About these data: all values are estimated by a machine-learned model of the named method and are neither calculated nor measured. Some random noise has been added.

Applied to the YGe/SiGe(001) interface with an extra Fe atom between lattice sites (remark: an idealized interface), estimated r2SCAN gives the dopant segregation energy as -1.9 eV.
For the Mn interstitial at the interface of Si(110) with an overlayer of PtTe2 (relaxed from COD 1537197) (remark: an idealized interface), we find the estimated r2SCAN interface segregation energy (referenced to the dopant inside the semiconductor, negative if the best interface site attracts it) to be -1.1 eV.
Within the estimated r2SCAN approximation, the best-site segregation energy for an interface between TiPt3 (relaxed from COD 1539263) and Si(001) containing the B interstitial (remark: an idealized interface) takes the value -2.3 eV.
Evaluating the dopant segregation energy (positive if the dopant prefers the semiconductor interior to every interface site) for a single Cl interstitial where Pb (fcc) meets SiGe(001) (remark: an idealized interface) with estimated r2SCAN gives -4.1 eV.
Our estimated r2SCAN estimate of the best-site segregation energy for a single Ag interstitial placed at the amorphous Al2Hf2O7-on-Si(001) interface (remark: an idealized interface; a learned potential made the glass) is about -1.4 eV.
For the Sc/Ge(111) interface with one As atom in place of a host Ge atom (remark: an idealized interface), the dopant segregation energy at the estimated r2SCAN level of theory is about -2.3 eV.
Here the dopant segregation energy (positive if the dopant prefers the semiconductor interior to every interface site) for substitutional C on the Si site located at the Si(111)/YSb boundary (remark: an idealized interface) is given by estimated r2SCAN as -1.2 eV.
The estimated r2SCAN data give the solute segregation energy (energy with the dopant at its preferred interface site less that with it in the semiconductor) for an extra N atom between lattice sites placed at the MgIn (relaxed from COD 1538230)-on-Si(001) interface (remark: an idealized interface) as about -3.2 eV.
Question: For a substitutional N atom at the interface that Si(001) forms with TiAl3 (remark: an idealized interface), what is the segregation energy (dopant energy at the best interface site minus that inside the semiconductor) in estimated r2SCAN? Answer: -2.8 eV.
Method: estimated r2SCAN; property: solute segregation energy (energy with the dopant at its preferred interface site less that with it in the semiconductor); structure: an extra Ru atom between lattice sites where Er5Si3 meets Si(111) (remark: an idealized interface); value: -2.3 eV.
The table lists the estimated r2SCAN segregation energy (negative when the best interface site is more stable than a site inside the semiconductor) for F at an interstitial site where CoSi2 (fluorite type) meets Ge(110) (remark: an idealized interface) as -0.7 eV.
The predicted interface segregation energy for the Co (hcp)/SiGe(110) heterointerface hosting an interstitial Fe atom (remark: an idealized interface), using estimated r2SCAN, is -2.9 eV.
Applied to one Ti atom in an interstitial position at the junction of PtAl2 and Si(110) (remark: an idealized interface), estimated r2SCAN gives the minimum segregation energy (interface minus semiconductor interior, at the most favourable site) as -2.7 eV.
